Estimated by a model fitted to DFT

ML-estimated r2SCAN+rVV10 gives a film of Ta2C (01-11) on MoB2 (10-11) a work of separation of 4.67 J/m². ML-estimated r2SCAN+rVV10 gives the CdF2 (110)/Rh (111) interface (remark: this method failed a lab check: a work of adhesion's change between two substrates) a work of separation of 1.22 J/m².